These calculated values have been blurred a little, so none is exact

{"formula": "beta-silicon carbide", "case": "C-site B neighboring C-site B", "xc": "approximate HSE", "charge-state transition level (0/-) referenced to the VBM [eV]": 0.97}
{"formula": "monoclinic HfO2", "sg": "P21/c", "case": "Al on Hf's site next to Ca on Hf's site", "xc": "approximate HSE", "remark": "the host may rearrange around Al_Hf–Ca_Hf(-1)", "charge-state transition level (-/3-) referenced to the VBM [eV]": 2.06}
{"formula": "α-alumina", "sg": "R-3c", "case": "O-site C neighboring a H interstitial defect", "xc": "approximate HSE", "remark": "C_O–H_i(+7) may not be converged; C_O–H_i(+5) may not be converged; the host may rearrange around C_O–H_i(+5)", "charge-state transition level (7+/5+) referenced to the VBM [eV]": 0.29}
{"formula": "GaN (gallium nitride)", "case": "Ga-site Li neighboring Ga-site Sn", "xc": "approximate HSE", "complex binding energy ((Li(Ga)-Sn(Ga))⁰ formed from Li(Ga)⁻ + Sn(Ga)⁺, > 0 is attractive) [eV]": 1.04}